# ML estimates for possibly hypothetical materials

[ML-r2SCAN meta-GGA] SrNiGe (121) (Imm2): adsorption energy of CH3 by r2SCAN = 0.25 eV
[an ML model of the study of a defect (r²SCAN+rVV10, against HSE06's band edges)] GeSeS (P21/c), In(Ge) defect (remark: further charges may be stable): defect's formation energy in mid-gap, under the growth that favours it = 0.84 eV